## cubic BeSe (beryllium selenide) [No. 216]
ML-r2SCAN results
orientation-averaged linear expansion coefficient α(300 K): 7.7 ppm/°C

## tetragonal YAuSb2 [No. 129]
ML-r2SCAN results
orientation-averaged linear expansion coefficient α(300 K): 16.9 ppm/°C

## monoclinic Rb2Li2ZrS4 [No. 12]
ML-r2SCAN+rVV10, quasi-harmonic to first order results
average linear CTE at 300 K (r2SCAN): 22.7 ppm/°C

## rhombohedral ordered AgTa0.125Nb0.875O3 [No. 146]
ML-r2SCAN results
orientation-averaged linear expansion coefficient α(300 K): 9.0 ppm/°C

## triclinic ordered LaZn3As1.2P1.8 [No. 1]
ML-r2SCAN, quasi-harmonic to first order results
average linear CTE at 300 K (r2SCAN): 12.0 ppm/°C

## Lu4N2S3 [C2/m]
ML-r2SCAN results
orientation-averaged linear expansion coefficient α(300 K): 7.6 ppm/°C

## cubic MgCu3Zn3 [No. 217]
ML-r2SCAN results
orientation-averaged linear expansion coefficient α(300 K): 18.7 ppm/°C

## Ba2CaHfO6 [P6222]
ML-r2SCAN results
orientation-averaged linear expansion coefficient α(300 K): 10.9 ppm/°C

## cubic ordered Hf0.125Ti0.875N [No. 225]
ML-r2SCAN results
orientation-averaged linear expansion coefficient α(300 K): 7.5 ppm/°C

## Nb3CS3 [P21/m]
ML-r2SCAN results
orientation-averaged linear expansion coefficient α(300 K): 8.6 ppm/°C

## cubic Cs2NaFeCl6 (cesium sodium iron chloride) [No. 225]
ML-r2SCAN, quasi-harmonic to first order results
average linear CTE at 300 K (r2SCAN): 32.5 ppm/°C

## rhombohedral PbGeSe2 [No. 160]
ML-r2SCAN results
orientation-averaged linear expansion coefficient α(300 K): 13.9 ppm/°C

## orthorhombic Y2Pd3Ga5 [No. 72]
ML-r2SCAN, quasi-harmonic to first order results
average linear CTE at 300 K (r2SCAN): 13.1 ppm/°C

## monoclinic Gd9ScIn4S21 [No. 5]
ML-r2SCAN+rVV10, quasi-harmonic to first order results
average linear CTE at 300 K (r2SCAN): 9.3 ppm/°C

## orthorhombic Sc3ZrNb2Al2 [No. 47]
ML-r2SCAN, quasi-harmonic to first order results
average linear CTE at 300 K (r2SCAN): 8.7 ppm/°C

## Pb3SnO5 [P21]
ML-r2SCAN, quasi-harmonic to first order results
average linear CTE at 300 K (r2SCAN): 10.1 ppm/°C

## CaRu3B2 [C2/m]
ML-r2SCAN results
orientation-averaged linear expansion coefficient α(300 K): 7.5 ppm/°C

## tetragonal Sr2AgZn6Al [No. 131]
ML-r2SCAN, quasi-harmonic to first order results
average linear CTE at 300 K (r2SCAN): 18.5 ppm/°C

## hexagonal CoRu7 [No. 187]
ML-r2SCAN results
orientation-averaged linear expansion coefficient α(300 K): 7.1 ppm/°C

## rhombohedral NaY3Zn3Ga4Te2S12 [No. 146]
ML-r2SCAN, quasi-harmonic to first order results
average linear CTE at 300 K (r2SCAN): 8.0 ppm/°C

## orthorhombic Pd5Cu6Au [No. 65]
ML-r2SCAN, quasi-harmonic to first order results
average linear CTE at 300 K (r2SCAN): 13.6 ppm/°C

## cubic Li2TlSb [No. 225]
ML-r2SCAN, quasi-harmonic to first order results
average linear CTE at 300 K (r2SCAN): 33.4 ppm/°C

## hexagonal Y6Mg2Ir5Rh4 [No. 186]
ML-r2SCAN, quasi-harmonic to first order results
average linear CTE at 300 K (r2SCAN): 9.3 ppm/°C

## orthorhombic V2C (divanadium carbide) [No. 58]
ML-r2SCAN results
orientation-averaged linear expansion coefficient α(300 K): 5.0 ppm/°C

## trigonal Na7La8Mg9 [No. 164]
ML-r2SCAN, quasi-harmonic to first order results
average linear CTE at 300 K (r2SCAN): 22.4 ppm/°C

## orthorhombic CaRh3Ga2 [No. 26]
ML-r2SCAN+rVV10, quasi-harmonic to first order results
average linear CTE at 300 K (r2SCAN): 10.1 ppm/°C

## orthorhombic In8Ti3Ta5Al12 [No. 35]
ML-r2SCAN, quasi-harmonic to first order results
average linear CTE at 300 K (r2SCAN): 10.1 ppm/°C

## orthorhombic Mn3(InO3)2 [No. 58]
ML-r2SCAN+U results
orientation-averaged linear expansion coefficient α(300 K): 9.3 ppm/°C

## Sc2CeTe [P63/mmc]
ML-r2SCAN+rVV10, quasi-harmonic to first order results
average linear CTE at 300 K (r2SCAN): 11.7 ppm/°C

## trigonal TaSnOs7Pd7 [No. 164]
ML-r2SCAN results
orientation-averaged linear expansion coefficient α(300 K): 8.5 ppm/°C

## orthorhombic AlCr3 [No. 71]
ML-r2SCAN results
orientation-averaged linear expansion coefficient α(300 K): 12.0 ppm/°C

## monoclinic Ni7Si3 [No. 12]
ML-r2SCAN, quasi-harmonic to first order results
average linear CTE at 300 K (r2SCAN): 11.5 ppm/°C